compound, symmetry, theory, result
Bi3LiSe5, "C2/m, No. 12", ML-DFT-r2SCAN, effective mass of a hole (m*h) 0.58 m_0
LiMgGaS3, Cc, ML-HSEsol, static relative permittivity 7.0
N36H26S4, "P-1, No. 2", ML-r²SCAN+rVV10, average electron effective mass 12.9 m_0
Fe3Pt/GaN(10-10), -, ML-DFT-r2SCAN, interface energy E_int 2.68 J m⁻²